None of the values below was calculated or measured; each is a machine-learned estimate of what the named method would yield. Some random noise has been added.

We consider baddeleyite-type HfO2(001) covered first with 1.1e15 O atoms per square centimetre and then with Ni(001) (remark: this method failed a lab check: a work of adhesion's change between two substrates), for which the ML-r2SCAN+rVV10 work of adhesion (energy per area to part the interface into relaxed surfaces, leaving the impurity where the energy is lower) is 0.6 J/m2.
For the Bi-on-Si substitution at the interface of CoSi2 (fluorite type) on Si(110) (remark: an idealized interface), ML-r2SCAN gives the segregation energy (energy change on moving the dopant from inside the semiconductor to its most stable interface site) as about -0.8 eV.
For the Pb(111)/rock salt-type NaCl(110) stack with B impurities at 9.1e14 cm⁻² between the layers (remark: this method failed a lab check: a work of adhesion's change between two substrates), the interfacial work of separation expected from ML-r2SCAN+rVV10 is about 0.46 J/m².
Note on the Zr interstitial at the interface of Pb on Ge(001) (remark: an idealized interface): segregation energy with ML-r2SCAN is about -2.0 eV.
Using ML-r2SCAN+rVV10, we find that the interfacial work of separation (both surfaces relaxed, impurity retained by the one that binds it more strongly) for HfO2(210) (polar orthorhombic hafnia structure) covered first with S at 0.69 monolayer coverage and then with TiAl(101) (remark: this method failed a lab check: a work of adhesion's change between two substrates) is 1.2 J/m2.
For the C_Si substitutional defect at the buried interface of amorphous La0.9Ga0.1O1.5-covered SiGe(001) (remark: an idealized interface; a learned potential made the glass), we find the ML-r2SCAN segregation energy (dopant energy at the best interface site minus that inside the semiconductor) to be about -0.7 eV.
Result for As substituting for Si located at the Si(110)/Yb (fcc) boundary (remark: an idealized interface), ML-r2SCAN level, segregation energy per dopant atom: -1.2 eV.
